Estimates, from a fitted model

For each compound: ML-estimated static relative permittivity; ML-estimated Young's modulus [GPa]; ML-estimated band gap [eV]; ML-estimated volume per atom [Å³ per atom]
In<sub>2</sub>Si<sub>4</sub>Se<sub>11</sub> = 8.6, 30, 2.20, 27
RhBr<sub>3</sub> = 6.4, 35, 1.50, 26
Pr3Zn3P5 = 24.2, 110, 0.60, 21
Ca<sub>3</sub>WS<sub>6</sub> = 12.2, 54, 1.97, 24
CaGeSnO5 = 14.6, 140, 4.44, 12.7
Hf3PbO8 = 20.1, 190, 3.48, 12.1
K<sub>3</sub>SrI<sub>5</sub> = 5.8, 17, 5.27, 44
Al2Cd3Ge3O12 = 11.8, 190, 4.27, 10.9
NaNdTaTlO<sub>5</sub> = 36.7, 110, 3.45, 15.1
Rb<sub>4</sub>In<sub>2</sub>W<sub>4</sub>O<sub>17</sub> = 8.5, 52, 4.17, 18.3
Na2SiNiW2O10 = 13.0, 130, 3.27, 11.7
TaHO<sub>2</sub> = 10.4, 180, 3.38, 9.4
In<sub>2</sub>Ru<sub>2</sub>O<sub>7</sub> = 16.6, 220, 0.62, 11.4
TeF<sub>6</sub> = 3.94, 18, 6.89, 15.2
TbTiTaS<sub>6</sub> = 39.8, 73, 0.69, 21
Ba<sub>0.48</sub>Sr<sub>0.52</sub>MnS<sub>3</sub> = 14.2, 58, 1.39, 23
AgTa<sub>0.51</sub>Nb<sub>0.49</sub>O<sub>3</sub> = 408, 170, 2.79, 12.2
Rb3TmSi2O7 = 8.2, 90, 5.73, 16.4
GdTiNbO<sub>6</sub> = 31.4, 170, 3.77, 12.2
Ba<sub>2</sub>DyW<sub>0.2</sub>Nb<sub>0.8</sub>Ce<sub>0.018</sub>O<sub>6.04</sub> = 37.8, 190, 3.19, 15.1
Pr2MgMnO6 = 20.5, 210, 2.31, 11.6
BiCu4O8V (space group Cmmm) = 14.3, 100, 1.61, 12.3
Y<sub>3</sub>Ni<sub>2</sub>H<sub>9</sub>O<sub>11</sub> = 13.4, 110, 3.88, 8.7
Ba<sub>2</sub>ZnPb<sub>2</sub>O<sub>7</sub> = 18.7, 110, 1.97, 15.3
Sn<sub>2</sub>H<sub>3</sub>Br = 10.6, 17, 3.20, 21
Ca<sub>2</sub>GdTaO<sub>6</sub> (space group I4/m) = 28.4, 190, 4.81, 13.3
F<sub>8</sub>FeN<sub>2</sub> = 4.21, 19, 3.84, 13.7
BaSn0.94Si0.06Ge3O9 (space group P-6c2) = 8.5, 110, 4.71, 15.0
Ba<sub>4</sub>V<sub>2</sub>O<sub>9</sub> = 14.0, 76, 3.51, 17.0
Pb<sub>2</sub>FeTeO<sub>6</sub> = 51, 140, 2.19, 13.0
NaCoScF<sub>6</sub> = 6.7, 75, 4.65, 13.2
Nb0.57Mo0.43O2 = 28.2, 230, 0.78, 11.4